# Approximate values from a learned model for possibly hypothetical materials

ML-r2SCAN meta-GGA predicts that TiPt5As [P4/mmm, #123] has an elastic modulus of 163 GPa. ML-r2SCAN+U predicts that Na3ZnO4 [Pmn21, #31] has an elastic modulus of 46.9 GPa. ML-r2SCAN meta-GGA predicts that Ti12Nb11N17O6 [P-4, #81] has an elastic modulus of 376 GPa. ML-r2SCAN+rVV10 gives Ag4Sn [P21/m, #11] an elastic modulus of 66 GPa.